# Surrogate-model predictions for real and hypothetical materials

[ML-GW (G0W0 from r2SCAN)] Ge8Te6SeS (R32): estimated band gap = 0.67 eV
[ML-PBE0] IrZrNbSe6 (C2/m): estimated band gap = 0.80 eV
[ML-HSE] Ca2ZnTeO6 (I4/m): estimated band gap = 3.95 eV
[ML-G0W0 with spin-orbit coupling] K3NaPb2S4O16 (P-1): estimated band gap = 7.34 eV
[ML-HSE] Cs2Dy2Hg2Bi2Te9 (Cmcm) (remark: 4f levels left out): estimated band gap = 1.23 eV
[ML-HSE] BiAsS3 (Pnma): estimated band gap = 1.37 eV
[ML-HSE] CsCrO2(SO4)·H2O (P21/c): estimated band gap = 4.95 eV
[ML-HSE] MgBS2 (Cc): estimated band gap = 2.36 eV
[ML-DD-RSH-CAM with spin-orbit coupling] Ca7Cu7Hg2Te8S8 (F-43m): estimated band gap = 0.66 eV
[ML-HSE] LiIrTiAl (F-43m): estimated band gap = 0.17 eV
[ML-HSE] Ca6RhN5 (Cmcm): estimated band gap = 1.14 eV
[ML-HSE] Li2Cu2O3 (Immm): estimated band gap = 3.03 eV
[ML-HSE] Nb2FeInSc2 (I-42d): estimated band gap = 0.00 eV
[ML-HSE06+D3] Sr3Cd2O4(OH)F (R-3m): estimated band gap = 3.31 eV
[ML-HSE] MnPSe3 (C2/m): estimated band gap = 2.27 eV
[ML-HSE] MnSn2O3 (Pnma): estimated band gap = 1.48 eV
[ML-HSE] Tl2Pb(TeO4)2 (R-3m): estimated band gap = 3.91 eV
[ML-HSE] CsAg2AsSe4 (Pmn2_1): estimated band gap = 1.29 eV
[ML-HSE] K2NaAgCl4 (Imma): estimated band gap = 4.58 eV
[ML-HSE] Ca2Cr3Fe4Rh7 (R-3): estimated band gap = 0.00 eV
[ML-HSE] K2CaSnF6 (P-4m2): estimated band gap = 4.82 eV
[ML-HSE] Al12Se17 (P-1): estimated band gap = 1.88 eV
[ML-HSE] Tl3MgCd2F9 (P-3m1): estimated band gap = 5.25 eV
[ML-HSE] ordered HfGe0.75Si0.25 (Pmm2): estimated band gap = 0.00 eV